Properties predicted by machine learning for possibly hypothetical materials (not first-principles results)

cubic TaC(100)/hexagonal Hf(0001) junction | ML-r2SCAN+rVV10 (remark: this method failed a lab check) | work of separation 3.86 J/m²
cubic KCl(110)/hexagonal AlN(11-20) junction | ML-r2SCAN+rVV10 (remark: this method failed a lab check) | work of separation 0.52 J/m²
orthorhombic RuAl2(001)/SnSe(100) [Pnma] junction | ML-r2SCAN+rVV10 (remark: this method failed a lab check) | work of separation 1.14 J/m²
cubic InAs(110)/tetragonal ZrSiO4(110) junction | ML-r2SCAN+rVV10 (remark: this method failed a lab check) | work of separation 0.50 J/m²
rhombohedral Bi2Se3(0001)/cubic Ge(110) junction, fit 2 | ML-r2SCAN+rVV10 (remark: this method failed a lab check) | work of separation 0.57 J/m²
F-43m ZnTe(100) on Pbam Bi2Al4O9(010) | ML-r2SCAN+rVV10 (remark: this method failed a lab check) | work of separation 0.44 J/m²
Pm-3m LiTl(110) on Pnma P2S3(100) | ML-r2SCAN+rVV10 (remark: this method failed a lab check) | work of separation 0.70 J/m²
tetragonal TeO2(100)/cubic Nb(110) junction | ML-r2SCAN+rVV10 (remark: this method failed a lab check) | work of separation 4.74 J/m²
rhombohedral Ba2PCl(10-14)/rhombohedral CuGaO2(01-12) junction | ML-r2SCAN+rVV10 (remark: this method failed a lab check) | work of separation 0.85 J/m²
tetragonal InGaP2(112) [zincblende (110)]/orthorhombic Ca3AsN(110) junction | ML-r2SCAN+rVV10 (remark: this method failed a lab check) | work of separation 1.12 J/m²
hexagonal Be(0001)/tetragonal ZrSiO4(110) junction | ML-r2SCAN+rVV10 (remark: this method failed a lab check) | work of separation 0.86 J/m²
P63/mmc Ti2AlN(0001) on Fm-3m NaCl(100), fit 2 | ML-r2SCAN+rVV10 (remark: this method failed a lab check) | work of separation 0.51 J/m²
orthorhombic Ag2O3(010)/cubic SrO(100) junction | ML-r2SCAN+rVV10 (remark: this method failed a lab check) | work of separation 1.34 J/m²
cubic KMgF3(110)/cubic BaSe(100) junction | ML-r2SCAN+rVV10 (remark: this method failed a lab check) | work of separation 0.45 J/m²
P-3m1 HfS2(0001) on Pm-3m LaPd3(111) | ML-r2SCAN+rVV10 (remark: this method failed a lab check) | work of separation 1.32 J/m²
cubic ThTe(110)/tetragonal MgTa2O6(100) junction | ML-r2SCAN+rVV10 (remark: this method failed a lab check) | work of separation 1.50 J/m²
cubic Pd(100)/tetragonal InPS4(100) junction | ML-r2SCAN+rVV10 (remark: this method failed a lab check) | work of separation 2.08 J/m²
orthorhombic Gd3GaO6(110)/cubic InAs(110) junction | ML-r2SCAN+rVV10 (remark: this method failed a lab check) | work of separation 0.68 J/m²
rhombohedral Ca2AsI(10-14)/rhombohedral TlBiS2(10-14) junction | ML-r2SCAN+rVV10 (remark: this method failed a lab check) | work of separation 0.82 J/m²
hexagonal NbSe2(0001)/hexagonal TaB2(10-12) junction, fit 4 | ML-r2SCAN+rVV10 (remark: this method failed a lab check) | work of separation 2.10 J/m²
cubic GaP(110)/tetragonal AgAuF4(100) junction | ML-r2SCAN+rVV10 (remark: this method failed a lab check) | work of separation 1.70 J/m²
cubic Fe(110)/tetragonal SnO2(110) junction | ML-r2SCAN+rVV10 (remark: this method failed a lab check) | work of separation 2.32 J/m²
P-3m1 Nd2O3(01-11) on Cmcm Ta3N5(001), fit 2 | ML-r2SCAN+rVV10 (remark: this method failed a lab check) | work of separation 2.11 J/m²
cubic Li2O(111)/cubic SnTe(100) junction | ML-r2SCAN+rVV10 (remark: this method failed a lab check) | work of separation 0.34 J/m²
tetragonal Hf2Ge(101)/InSe(0001) [P6_3/mmc] junction | ML-r2SCAN+rVV10 (remark: this method failed a lab check) | work of separation 1.16 J/m²
orthorhombic Ta3S2(010)/tetragonal Cr5B3(101) junction, fit 3 | ML-r2SCAN+rVV10 (remark: this method failed a lab check) | work of separation 1.87 J/m²
Fm-3m BaO(100) on Fm-3m TiN(100) | ML-r2SCAN+rVV10 (remark: this method failed a lab check) | work of separation 0.91 J/m²
tetragonal ZrO2(001)/orthorhombic Si2CN4(100) junction | ML-r2SCAN+rVV10 (remark: this method failed a lab check) | work of separation 1.93 J/m²
orthorhombic Zr3AlN(010)/cubic VH2(111) junction | ML-r2SCAN+rVV10 (remark: this method failed a lab check) | work of separation 3.18 J/m²
tetragonal BaTiO3(110)/orthorhombic RbO(011) junction | ML-r2SCAN+rVV10 (remark: this method failed a lab check) | work of separation 0.45 J/m²
cubic ScPt3(100)/hexagonal LaSeF(10-10) junction | ML-r2SCAN+rVV10 (remark: this method failed a lab check) | work of separation 1.11 J/m²
tetragonal MnAl(001)/orthorhombic MgSiN2(010) junction | ML-r2SCAN+rVV10 (remark: this method failed a lab check) | work of separation 2.25 J/m²